Note: every value here is a machine-learned estimate of the named method's result; none was calculated or measured. Some random noise has been added.

In the case of an extra Ru atom between lattice sites added to the dopant-decorated vacancy InV in Si, the interstitial detachment energy (cost of moving the added interstitial far from the cluster, all species neutral) from surrogate HSE06 is about 3.1 eV.
For one Mg atom in place of a host Si atom placed at the NbSi2-on-SiGe(001) interface (remark: an idealized interface), the segregation energy (final minus initial energy as the dopant leaves the semiconductor interior for the best interface site) expected from surrogate r2SCAN is about -2.0 eV.
The surrogate HSE06 result for the neutral-state binding energy of the nearest-neighbour configuration of a single Sb atom replacing Ti and Cl substituting for O in anatase TiO2 is 0.25 eV.
Surrogate r2SCAN+rVV10 relaxed adhesion energy (work per area to split the interface, minimized over which surface keeps the impurity) for Al-ended Ti2AlC(0001) (211 MAX structure) coated with NiAl(110), with N at 4.5 atoms per nm² at the boundary (remark: this method has passed no lab check, and failed one on pairs that react): 1.8 J/m².
For the TiN(001)/PtSi(011) (MnP structure) junction incorporating N at 11.1 atoms per nm² (remark: not checked against measurements), we find the surrogate r2SCAN interfacial work of separation to be about 0.4 J/m².
For the Ta(110)/ZrO2(101) (tetragonal zirconia structure) interface after the addition of an amount of C equivalent to 3/4 ML (remark: this method failed a lab check: a work of adhesion's change between two substrates), the interfacial work of separation (both surfaces relaxed, impurity retained by the one that binds it more strongly) at the surrogate r2SCAN+rVV10 level of theory is 0.4 J/m2.
